Approximate values: calculated results with some random noise added.

What does approximate HSE06 give for the metastable transition level above valence band (-1/-2) of the F_O–N_O pair in theta-Al2O3? about 6.1 eV.
Note that the approximate HSE06 transition level above valence band (+2/0) for the Ga_Sn–Y_Sn pair in tetragonal SnO is 0.21 eV.
Approximate r2SCAN predicts the lowest energy found relative to the nearest pair (charge 0, 4.36 Å apart) for the B_Si–P_Si pair in 3C-SiC to be about -0.04 eV.
In approximate r2SCAN, the segregation energy per defect associated with a (10-11) grain boundary in Ru with interstitial O at site 2 and substitutional O at the tight site is about -1.7 eV.
Applied to the F_O–N_i pair in monoclinic HfO2 (remark: F_O–N_i(-2) can rearrange into a lower defect; F_O–N_i can rearrange into a lower defect; at or just beyond a band edge in HSE06), approximate PBE0 gives the transition level below conduction band (-2/-4) as 0.2 eV.
We report the approximate r2SCAN lowest energy found relative to the nearest pair (charge 0, 4.5 Å apart) for Al on Ga's site next to Al on Ga's site in wurtzite GaN (P63mc) as about 0.1 eV.
For reference, the approximate HSE06 binding energy (positive if they attract) (Fermi level at mid-gap) for C on O's site next to Nb on Zr's site in monoclinic ZrO2 (P21/c) is about 0.02 eV.
Applied to V_Zn in sphalerite (ZnS) (remark: the host may rearrange around v_Zn(+1)), approximate r2SCAN gives the transition level above valence band (+1/0) as about -0.11 eV.
Entry for diffusion of oxygen-site nitrogen via oxygen vacancies in θ-Al2O3 (singly negative) (remark: At the highest saddle the closed shell isn't the lowest electronic state): approximate r2SCAN migration barrier (along [0 1 0]) = about 4.91 eV.
We consider a Ni3Sn4(20-1) contact to CaGeN2(110) (remark: this method failed a lab check: a barrier's change between two metals on one substrate), for which the approximate r²SCAN+rVV10 with HSE06 band edges hole barrier is about 1.11 eV.
For reference, the approximate HSE06 migration barrier (in all three dimensions) for diffusion of interstitial nitrogen in zincblende GaP (singly negative) is about 2.09 eV.
Approximate r2SCAN | Cu migration by the vacancy mechanism in Ta (Im-3m, bcc, on Ta's site, paired with a vacancy of Ta) | activation energy of diffusion | 3.5 eV
Using approximate r2SCAN, we find that the energy relative to the main interface site (in place of As, in the first atomic layer of In0.25Ga0.75As) for interfacial As-site Bi in the In0.25Ga0.75As/GaAs(001) heterostructure (sheet concentration of 1.56×10¹⁴ atoms/cm²) is 0.1 eV.
